Throughout this document, values are a machine-learned model's estimates of what the named functional would produce, not calculations or measurements. Some random noise has been added.

Checked the ML-estimated r2SCAN minimum segregation energy (interface minus semiconductor interior, at the most favourable site) for B substituting for Si located at the Si(001)/Os boundary (remark: an idealized interface) and got about -0.8 eV.
For one O atom in an interstitial position immediately neighbouring a single Re atom replacing Ge in Ge (Fd-3m) (remark: all defects neutral), ML-estimated HSE06 gives the pair binding energy as 1.0 eV.
The binding energy for a complex of the Na_i defect and vanadium occupying one Si site at nearest-neighbour separation in SiGe (F-43m) (remark: all defects neutral), according to ML-estimated HSE06, is 0.4 eV.
Within the ML-estimated HSE06 approximation, the trap binding energy (last interstitial only, all species neutral, positive if trapped) for interstitial H trapped by the Bi2V complex in silicon takes the value about 2.5 eV.
In the case of interstitial O where Zr5Ge3 (Mn5Si3 type) meets Si(111) (remark: an idealized interface), the segregation energy (minimum dopant energy over interface sites minus its energy within the semiconductor) from ML-estimated r2SCAN is -1.4 eV.
Modelling a single Zn atom replacing Si where Nb3Sn meets Si(001) (remark: an idealized interface) with ML-estimated r2SCAN, one finds that the energy of segregation (dopant at the optimal interface site minus dopant in the semiconductor) is -2.12 eV.
Question: For an interface holding 3.9 atoms/nm² of C between Au(001) and rutile-type ZnF2(110) (remark: not checked against measurements), what is the relaxed work of adhesion in ML-estimated r2SCAN? Answer: 0.3 J/m².
Using ML-estimated r2SCAN+rVV10, we find that the interfacial work of separation for Pd(111) deposited over 2.4 atoms of S per square nanometre on Al-ended γ-LiAlO2-type LiAlO2(101) (remark: this method failed a lab check: a work of adhesion's change between two substrates) is 1.22 J/m².
In ML-estimated HSE06, the neutral binding energy (referenced to the two isolated neutral defects, positive if pairing is favoured) associated with the nearest-neighbour pair of Pd on a host lattice site and the Mo interstitial in germanium is about 1.74 eV.
For reference, the ML-estimated r2SCAN segregation energy (dopant energy at the best interface site minus that inside the semiconductor) for Zn at an interstitial site in the interfacial region of PdSi (MnP type)/Ge(111) (remark: an idealized interface) is -2.6 eV.
For the Hf interstitial in the interfacial region of amorphous SiO1.22N0.52/Si(001) (remark: an idealized interface; a learned potential made the glass), we find the ML-estimated r2SCAN interfacial segregation energy to be -1.1 eV.
Here the defect-pair binding energy (all species neutral, positive for attraction) for bixbyite Sc2O3 containing an extra F atom between lattice sites and Cl on the O sublattice as nearest neighbours is given by ML-estimated HSE06 as about 4.07 eV.
Our ML-estimated HSE06 estimate of the pair binding energy for a complex of interstitial Nb and a single N atom replacing O at nearest-neighbour separation in rutile SnO2 (remark: all defects neutral) is 3.1 eV.
In this work, the defect-pair binding energy for a defect pair in germanium with substitutional Cl next to a substitutional Li atom (remark: all defects neutral) at the ML-estimated HSE06 level is 2.6 eV.
